# Output of a DFT surrogate for materials that may not exist (not simulated directly)

ML-r2SCAN gives the (001) surface of ZrRh4Zn2Ga (P4/mmm) a workfunction of 4.28 eV.
ML-r2SCAN predicts that ErAu/InAlAs2(110) has a specific interfacial energy of -0.21 J m-2.
ML-r2SCAN predicts that Y20Ge20IrPt7 (R3m) has a G-modulus of 49 GPa.
ML-r2SCAN predicts that glassy Pb0.56Nb0.31Te0.13O1.595 (remark: a learned potential made the glass) has a static k value of 22.8.
ML-r²SCAN with HSE06 band edges predicts that YIr/β-Ga2O3(100) (remark: this method failed a lab check) has an Ec − EF at the interface of 0.10 eV.
ML-r2SCAN gives the (21-31) surface plane of hexagonal Hf6CuSb2 (hafnium copper antimonide) (P-62m, #189) a workfunction of 3.88 eV.
ML-r2SCAN gives the (010) surface of Ra2Nb2O7 (Cmc21) (from the bulk band edges) an ionisation energy of 6.87 eV.
ML-r²SCAN with hybrid band edges gives the interface between amorphous Nb0.6Si0.4O2.3 and SiGe (remark: a learned potential made the glass; this method failed a lab check) an electron tunneling barrier of 0.77 eV.